Machine-learning estimates, not calculations

{"formula": "rock salt-type lithium chloride (110)/zinc(0001) interface", "xc": "estimated r2SCAN+rVV10", "remark": "this method failed a lab check: a work of adhesion's change between two substrates", "interfacial work of separation [J/m2]": 0.33}
{"formula": "zirconium pentatelluride (010) (Cmcm) on a dicesium trisulfide (110) (Cmc21) substrate", "xc": "estimated r2SCAN+rVV10", "remark": "this method failed a lab check: work of separation", "interfacial work of separation [J/m2]": 0.23}
{"formula": "I4/mmm K2MgH4(001) on Fm-3m SrF2(110)", "xc": "estimated r2SCAN+rVV10", "interfacial work of separation [J/m2]": 0.59}
{"formula": "rubidium tetrafluoroaluminate (001) (P4/mbm) on an iridium trifluoride (10-14) (R-3c) substrate", "xc": "estimated r2SCAN+rVV10", "interfacial work of separation [J/m2]": 0.28}
{"formula": "sodium iodide (100) (Fm-3m) on a Hg3S2Cl2(100) (I213) substrate", "xc": "estimated r2SCAN+rVV10", "interfacial work of separation [J/m2]": 0.47}
{"formula": "C2/c Cu6Sn5(100) on P63/mmc Re(0001)", "xc": "estimated r2SCAN+rVV10", "interfacial work of separation [J/m2]": 3.11}
{"formula": "Pm-3m CuAu3(110) on Fm-3m LaS(100)", "xc": "estimated r2SCAN+rVV10", "interfacial work of separation [J/m2]": 1.97}
{"formula": "CuAl2-type dimolybdenum boride (101)/hafnium(0001) interface", "xc": "estimated r2SCAN+rVV10", "remark": "this method has passed no lab check, and failed one on pairs that react", "interfacial work of separation [J/m2]": 4.85}
{"formula": "indium oxide (0001) (corundum type)/CuAu(101) interface", "xc": "estimated r2SCAN+rVV10", "remark": "this method failed a lab check: a work of adhesion's change between two substrates", "interfacial work of separation [J/m2]": 1.25}
{"formula": "I41/amd Sn(100) on F-43m GaP(110)", "xc": "estimated r2SCAN+rVV10", "remark": "this method failed a lab check: work of separation", "interfacial work of separation [J/m2]": 0.81}
{"formula": "Nb3Au(110) (Pm-3n) on a NbRh3(100) (Pm-3m) substrate", "xc": "estimated r2SCAN+rVV10", "interfacial work of separation [J/m2]": 4.9}
{"formula": "TmMg(110) (Pm-3m) on a gallium(II) sulfide (0001) (P63/mmc) substrate", "xc": "estimated r2SCAN+rVV10", "remark": "this method failed a lab check: work of separation", "interfacial work of separation [J/m2]": 1.22}
{"formula": "lanthanum bismuthide (100) (Fm-3m) on a Nb3S4(11-20) (P63/m) substrate", "xc": "estimated r2SCAN+rVV10", "interfacial work of separation [J/m2]": 0.73}
{"formula": "P4/mmm CuAu(001) on Pnma TaVO5(100)", "xc": "estimated r2SCAN+rVV10", "remark": "this method failed a lab check: work of separation", "interfacial work of separation [J/m2]": 0.85}
{"formula": "Fm-3m Ac(111) on Pnma Ir2Si(001)", "xc": "estimated r2SCAN+rVV10", "interfacial work of separation [J/m2]": 3.57}
{"formula": "neodymium monoselenide (100) (Fm-3m) on a silver thiophosphate (100) (Pmn21) substrate", "xc": "estimated r2SCAN+rVV10", "remark": "this method failed a lab check: work of separation", "interfacial work of separation [J/m2]": 1.2}